Machine-learning estimates, not calculations

{"compound": "orthorhombic ScSi(010) on top of hexagonal AlN(11-20)", "method": "ML-r2SCAN+rVV10", "remark": "this method failed a lab check: work of separation", "work of separation [J/m²]": 1.6}
{"compound": "cubic KMgF3(100) on top of cubic CaTe(100)", "method": "ML-r2SCAN+rVV10", "work of separation [J/m²]": 0.5}
{"compound": "cubic Si(110) on top of tetragonal AgGaS2(110)", "method": "ML-r2SCAN+rVV10", "work of separation [J/m²]": 1.6}
{"compound": "I-4 Ni3P(110) on Fmmm Rb2P3(111)", "method": "ML-r2SCAN+rVV10", "remark": "this method failed a lab check: work of separation", "work of separation [J/m²]": 1.1}
{"compound": "tetragonal ThOS(001) on top of TiO2(112) (I4_1/amd)", "method": "ML-r2SCAN+rVV10", "work of separation [J/m²]": 1.2}
{"compound": "Pm-3m ScAl3(100) on R-3m Al4C3(0001)", "method": "ML-r2SCAN+rVV10", "remark": "this method failed a lab check: work of separation", "work of separation [J/m²]": 1.2}
{"compound": "monoclinic MoO2(100) on top of cubic Fe(110)", "method": "ML-r2SCAN+rVV10", "work of separation [J/m²]": 2.7}
{"compound": "cubic Bi2Ir2O7(110) on top of orthorhombic Sr2SnS4(010)", "method": "ML-r2SCAN+rVV10", "remark": "this method failed a lab check: work of separation", "work of separation [J/m²]": 1.3}
{"compound": "Pd(001) on LaInO3(010) (orthorhombic perovskite structure)", "method": "ML-r2SCAN+rVV10", "remark": "this method failed a lab check: a work of adhesion's change between two substrates", "work of separation [J/m²]": 2.1}
{"compound": "Cmcm VB(010) on Fm-3m BaSe(100)", "method": "ML-r2SCAN+rVV10", "remark": "this method failed a lab check: work of separation", "work of separation [J/m²]": 1.3}
{"compound": "cubic PbTiO3(100) on top of tetragonal K2HgO2(001)", "method": "ML-r2SCAN+rVV10", "work of separation [J/m²]": 1.8}
{"compound": "cubic ZrN(100) on top of orthorhombic RuGa2(111)", "method": "ML-r2SCAN+rVV10", "remark": "this method failed a lab check: work of separation", "work of separation [J/m²]": 1.8}
{"compound": "orthorhombic Y3Ge5(001) on top of cubic Au(100)", "method": "ML-r2SCAN+rVV10", "work of separation [J/m²]": 2.6}
{"compound": "cubic TiTc(100) on top of TiO2(100) (P4_2/mnm)", "method": "ML-r2SCAN+rVV10", "remark": "this method failed a lab check: work of separation", "work of separation [J/m²]": 2.4}
{"compound": "hexagonal Ti5Si3(10-10) on top of cubic TlCl(100)", "method": "ML-r2SCAN+rVV10", "remark": "this method failed a lab check: work of separation", "work of separation [J/m²]": 1}
{"compound": "cubic Co(110) on top of cubic MgAg(110)", "method": "ML-r2SCAN+rVV10", "work of separation [J/m²]": 2.6}
{"compound": "orthorhombic MoGe2(100) on top of orthorhombic BaPd(010)", "method": "ML-r2SCAN+rVV10", "work of separation [J/m²]": 1.6}
{"compound": "Im-3m Li(111) on Fm-3m Na2Te(111)", "method": "ML-r2SCAN+rVV10", "remark": "this method failed a lab check: work of separation", "work of separation [J/m²]": 0.6}
{"compound": "orthorhombic W2C(010) on top of cubic BN(110)", "method": "ML-r2SCAN+rVV10", "remark": "this method failed a lab check: work of separation", "work of separation [J/m²]": 2.6}
{"compound": "hexagonal Pt2B(0001) on top of trigonal SrSb2O6(10-11)", "method": "ML-r2SCAN+rVV10", "remark": "this method failed a lab check: work of separation", "work of separation [J/m²]": 1.6}
{"compound": "hexagonal Os(10-10) on top of tetragonal LuPO4(100)", "method": "ML-r2SCAN+rVV10", "remark": "this method failed a lab check: work of separation", "work of separation [J/m²]": 0.9}
{"compound": "P63/mmc Ti3AlC2(0001) on R-3m RbLaSe2(0001)", "method": "ML-r2SCAN+rVV10", "remark": "this method failed a lab check: work of separation", "work of separation [J/m²]": 0.3}
{"compound": "Ce(001) on Zr-ended CaZrO3(010) (orthorhombic perovskite structure)", "method": "ML-r2SCAN+rVV10", "remark": "this method failed a lab check: a work of adhesion's change between two substrates", "work of separation [J/m²]": 1.7}
{"compound": "orthorhombic Ag3Sn(100) on top of hexagonal Tm(10-10)", "method": "ML-r2SCAN+rVV10", "work of separation [J/m²]": 2.5}
{"compound": "orthorhombic PdSi(011) on top of tetragonal ZrO2(001)", "method": "ML-r2SCAN+rVV10", "remark": "this method failed a lab check: work of separation", "work of separation [J/m²]": 1.4}
{"compound": "Im-3m K(111) on P63/mmc Er(0001)", "method": "ML-r2SCAN+rVV10", "work of separation [J/m²]": 0.7}
{"compound": "hexagonal Ti(0001) on top of cubic YN(100)", "method": "ML-r2SCAN+rVV10", "remark": "this method failed a lab check: work of separation", "work of separation [J/m²]": 2.6}
{"compound": "hexagonal ScTe(10-11) on top of cubic Ni(111)", "method": "ML-r2SCAN+rVV10", "work of separation [J/m²]": 3.1}
{"compound": "P-3c1 Mg4Nb2O9(0001) on Fm-3m LiCl(100)", "method": "ML-r2SCAN+rVV10", "work of separation [J/m²]": 0.6}
{"compound": "tetragonal SrGa4(112) on top of tetragonal NbIr(110)", "method": "ML-r2SCAN+rVV10", "work of separation [J/m²]": 3.1}
{"compound": "tetragonal BiOBr(001) on top of tetragonal Cu2ZnSnS4(001)", "method": "ML-r2SCAN+rVV10", "work of separation [J/m²]": 0.4}
{"compound": "cubic Pt(110) on top of cubic CdS(110)", "method": "ML-r2SCAN+rVV10", "remark": "this method failed a lab check: work of separation", "work of separation [J/m²]": 1.9}